Surrogate-model predictions

surrogate DFT-HSE06 run on wurtzite GaN (P6_3mc), N_Ga-V_N complex finished: pairing energy (N_Ga (q = -1) + V_N (q = +1) → (N_Ga–V_N) (q = 0), positive = bound) = 2.55 eV
ML-predicted DFT-HSE06 run on diamond-cubic Ge, Co_i-O_i complex finished: pairing energy (EF = Ev + Eg/2, positive = bound) = 0.35 eV
surrogate DFT-HSE06 run on 3C-SiC (F-43m), Be on Si's site next to interstitial Ni finished: pairing energy (EF = Ev + Eg/2, positive = bound) = 2.23 eV
ML-DFT-HSE06 run on ferroelectric orthorhombic HfO2, Re_Hf-V_Hf complex finished: pairing energy (Re_Hf (q = 0) + V_Hf (q = -4) → (Re_Hf–V_Hf) (q = -4), positive = bound) = 0.28 eV
ML-estimated DFT-HSE06 run on zinc-blende ZnS (F-43m), Al_Zn-La_Zn complex finished: pairing energy (neutral defects, positive = bound) = -0.2 eV
ML-estimated DFT-HSE06 run on ordered Hf0.5Zr0.5O2 (Pc), Na_Hf-V_Hf complex, long-range-ordered alloy finished: pairing energy (n-type limit, EF = Ec, positive = bound) = -1.3 eV
estimated DFT-HSE06 run on rhombohedral LaAlO3 (R-3c), As on Al's site next to Mg on Al's site finished: pairing energy (neutral defects, positive = bound) = 3.13 eV
ML-predicted DFT-HSE06 run on α-quartz SiO2 (P3221), Li on Si's site next to a vacancy of O finished: pairing energy (Li_Si (q = -2) + V_O (q = 0) → (Li_Si–V_O) (q = -2), positive = bound) = 2.78 eV
ML-predicted DFT-HSE06 run on monoclinic ZrO2, Si_O-V_O complex finished: pairing energy (neutral defects, positive = bound) = 3.33 eV
estimated DFT-HSE06 run on sapphire (Al2O3), La_Al-Cl_i complex finished: pairing energy (La_Al (q = 0) + Cl_i (q = +1) → (La_Al–Cl_i) (q = +1), positive = bound) = 0.7 eV
ML-estimated DFT-HSE06 run on h-BN (P63/mmc), Fe on B's site next to Li on B's site finished: pairing energy (Fe_B (q = -1) + Li_B (q = -2) → (Fe_B–Li_B) (q = -3), positive = bound) = -1.14 eV
surrogate DFT-HSE06 run on 3C-GaP, Nb_Ga-Ni_i complex finished: pairing energy (neutral defects, positive = bound) = 0.38 eV
ML-DFT-HSE06 run on wurtzite AlN (P6_3mc), Se_N-Sr_Al complex finished: pairing energy (n-type limit, EF = Ec, positive = bound) = 0.42 eV
ML-predicted DFT-HSE06 run on zinc-blende SiGe (F-43m), interstitial F next to interstitial Ni, an ordered alloy finished: pairing energy (F_i (q = -1) + Ni_i (q = +1) → (F_i–Ni_i) (q = 0), positive = bound) = 0.58 eV
ML-estimated DFT-HSE06 run on HfSiO4 (I41/amd), Ge on Hf's site next to interstitial O finished: pairing energy (Ge_Hf (q = -2) + O_i (q = -2) → (Ge_Hf–O_i) (q = -4), positive = bound) = -0.89 eV
surrogate DFT-HSE06 run on diamond cubic Si (Fd-3m), Br on Si's site next to interstitial C finished: pairing energy (Br_Si (q = +1) + C_i (q = 0) → (Br_Si–C_i) (q = +1), positive = bound) = 2.14 eV